# Learned estimates of DFT results for known or invented materials (not calculations)

Calculations on non-crystalline Si29.6Ca8.4O50.9N11.2 with ML-r2SCAN with HSE06's shift (remark: a learned potential made the glass; this method failed a lab check) yield an estimated Tauc optical gap of 5.81 eV.

Calculations on amorphous Sn42W34Al24 oxide with ML-r2SCAN with HSE06's shift (remark: a learned potential made the glass; this method failed a lab check) yield an estimated Tauc optical gap of 3.93 eV.

Calculations on amorphous As91Ca9 oxynitride with 42% N with ML-r2SCAN with HSE06's shift (remark: a learned potential made the glass; this method failed a lab check) yield an estimated Tauc optical gap of 3.30 eV.

Calculations on non-crystalline Al35.6Si8.3O28N28 with ML-r2SCAN with HSE06's shift (remark: a learned potential made the glass; this method failed a lab check) yield an estimated Tauc optical gap of 4.54 eV.

With ML-r2SCAN with HSE06's shift, we obtain for non-crystalline arsenic-antimony-tellurium (43 at.% As, 36 at.% Sb and 21 at.% Te) (remark: a learned potential made the glass; this method failed a lab check) an estimated Tauc optical gap of 0.39 eV.

With ML-r2SCAN with HSE06's shift, we obtain for non-crystalline Si37.9Ca5.2O8.5N48.4 (remark: a learned potential made the glass; this method failed a lab check) an estimated Tauc optical gap of 4.63 eV.

With ML-r2SCAN with HSE06's shift, we obtain for non-crystalline B21.7Si9.9Al6.5O62 (remark: a learned potential made the glass; this method failed a lab check) an estimated Tauc optical gap of 7.53 eV.

Calculations on non-crystalline arsenic-tellurium-selenium (18 at.% As, 31 at.% Te and 51 at.% Se) with ML-r2SCAN with HSE06's shift (remark: a learned potential made the glass; this method failed a lab check) yield an estimated Tauc optical gap of 0.95 eV.

With ML-r2SCAN with HSE06's shift, we obtain for non-crystalline Al27.7Ti11.3O54.9N6.1 (remark: a learned potential made the glass; this method failed a lab check) an estimated Tauc optical gap of 4.01 eV.

With ML-r2SCAN with HSE06's shift, we obtain for amorphous aluminum hafnium titanium oxide (Al₀.₄₂Hf₀.₃₁Ti₀.₂₇O₁.₇₉) (remark: a learned potential made the glass; this method failed a lab check) an estimated Tauc optical gap of 4.32 eV.

Calculations on non-crystalline Al31.5Si4.8B3.6O55.9N4.2 with ML-r2SCAN with HSE06's shift (remark: a learned potential made the glass; this method failed a lab check) yield an estimated Tauc optical gap of 5.65 eV.

Calculations on non-crystalline magnesium-tungsten-selenium (20 at.% Mg, 11 at.% W and 69 at.% Se) with ML-r2SCAN with HSE06's shift (remark: a learned potential made the glass; this method failed a lab check) yield an estimated Tauc optical gap of 1.78 eV.